Estimates from a network trained on simulations for possibly hypothetical materials (not simulated directly)

Within ML-r2SCAN, a dilute Ag solute in bcc gold is found to have a solution enthalpy referenced to the pure solute element of -0.18 eV.

cubic Pd5P3 in I-43m, #217 was studied in ML-r²SCAN+rVV10, where its E_form equals -0.37 eV/atom.

Within an ML model of a dielectric-dependent hybrid + SOC, the interface of KNbO3 with NaTaO3 on a (001) KTaO3 substrate (remark: this method failed a lab check) is found to have a conduction band offset Ec(NaTaO3) − Ec(KNbO3) of 0.98 eV.

Within ML-HSE06 + SOC, Ge/Si0.78125Ge0.21875 on Si0.21875Ge0.78125(001) (remark: this method failed a lab check) is found to have a conduction band offset Ec(Si0.78125Ge0.21875) − Ec(Ge) of -0.57 eV.

monoclinic Ag2CdSnTe3S in Cm, #8 was studied in ML-r²SCAN+rVV10, where its K0 equals 45.3 GPa.

monoclinic Ho6Hf3In3SbPt8 in C2/m, #12 was studied in ML-r2SCAN (remark: 4f levels left out), where its predicted band gap equals 0.00 eV.

The (010) surface of Mg2MnHf2O8 in C2/c was studied in ML-r²SCAN+U, where its surface formation energy equals 1.43 J/m^2.

Within ML-r²SCAN+U, trigonal BaSrMo2As3O14 in P312, #149 (remark: without LO-TO splitting) is found to have an ω_max(Γ) of 881 cm-1.

Within ML-r²SCAN+rVV10, amorphous Sc2O3/Al2O3-doped HfO2 (8.9 mol% Sc2O3 and 2.8 mol% Al2O3) (remark: a learned potential made the glass) is found to have a formation energy relative to the pure elements of -3.73 eV/atom.

a cubic CoAl2O4 (111)/C49 ZrSi2 (010) stack was studied in ML-r²SCAN+rVV10 (remark: this method failed a lab check), where its ideal work of separation (W_sep) equals 2.45 J/m^2.

Within ML-r2SCAN, a rhombohedral Sc17TaB36(10-11) slab in R-3m, #166 is found to have a surface formation energy of 2.94 J/m^2.

The (0001) surface of Mn2RhN in R-3m was studied in ML-r2SCAN, where its surface formation energy equals 1.84 J/m^2.

a ScP/GaN (000-1) Schottky contact was studied in ML-r²SCAN with HSE06 band edges (remark: this method failed a lab check), where its φBn equals 0.28 eV.

Within ML-r²SCAN with HSE06 band edges, an In-on-Mn antisite (In_Mn) in cubic MnIn6Ge2O9 in Fm-3m, #225 (remark: further charges may be stable) is found to have an E(+/0) - E_VBM of 1.36 eV.

Within ML-HSE06 + SOC, the interface of Ge with Si0.5Ge0.375Sn0.125 on a (001) GaAs substrate (remark: this method failed a lab check) is found to have a valence band offset Ev(Ge) − Ev(Si0.5Ge0.375Sn0.125) of 0.21 eV.

triclinic copper(II) thiocyanate (Cu(SCN)2) in P-1, #2 was studied in ML-HSE06, where its predicted band gap equals 2.02 eV.